Calculated results with some random noise added

We ran approximate HSE06 on V_C–Cl_C in 4H-silicon carbide and found that its E(+3/+2) - E_VBM is 1.17 eV.
We ran approximate HSE06 on H_i–Ti_Hf in hafnium oxide in Pca2_1, No. 29 and found that its E(-2/-3) - E_VBM is 4.91 eV.